Estimated by a model fitted to DFT

- Ca2SiO4 (100) with a ZnP2 (001) overlayer: surrogate r2SCAN+rVV10 interfacial work of separation 0.96 J/m2
- C2/m NbAs2(10-1) on P63/mmc Pt2Si3(0001): surrogate r2SCAN+rVV10 interfacial work of separation 1.63 J/m2
- V (110)/pseudobrookite-type Ta3N5 (110) interface: surrogate r2SCAN+rVV10 (remark: this method failed its lab check) interfacial work of separation 3.8 J/m2
- Al (001)/fluorite-type SrF2 (111) interface: surrogate r2SCAN+rVV10 (remark: this method failed a lab check: a work of adhesion's change between two substrates) interfacial work of separation 0.35 J/m2
- hexagonal YSi2 (10-11) with a TiIr3 (110) overlayer: surrogate r2SCAN+rVV10 interfacial work of separation 4.69 J/m2
- TiSb2 (110) with a Hf5Te4 (110) overlayer: surrogate r2SCAN+rVV10 interfacial work of separation 1.15 J/m2
- LaGa2 (10-11) with a TbZn (110) overlayer: surrogate r2SCAN+rVV10 interfacial work of separation 2 J/m2
- SrS (100) with a CoB (001) overlayer: surrogate r2SCAN+rVV10 (remark: this method failed a lab check: work of separation) interfacial work of separation 1.11 J/m2